# Machine-learning estimates for known or invented materials (not calculations)

BaH(SeH) (P-62m, #189)
functional: ML-r2SCAN meta-GGA
electronic permittivity by r2SCAN: 4.16

TlAgS (Pnma, #62)
functional: ML-HSE06 hybrid DFT
electronic permittivity: 9.5

BaTeF6 (P-1)
functional: ML-HSE06 hybrid DFT
electronic permittivity: 2.59

Sr4Ca2Zr3Si3O18 (P-1)
functional: ML-HSE06 hybrid DFT
electronic permittivity: 3.33

B$_{6}$H$_{15}$BrN$_{3}$NaO$_{3}$ (P31c, #159)
functional: ML-HSE06 hybrid DFT
electronic permittivity: 2.46

Sr$_{2}$ThSe$_{4}$ (Pbam, #55)
functional: ML-r2SCAN meta-GGA
electronic permittivity by r2SCAN: 5.46

Mg$_{2}$HgCdS$_{4}$ (I-42m, #121)
functional: ML-r2SCAN meta-GGA
electronic permittivity by r2SCAN: 5.03

Y3AuO6 (P-1)
functional: ML-HSE06 hybrid DFT
electronic permittivity: 4.26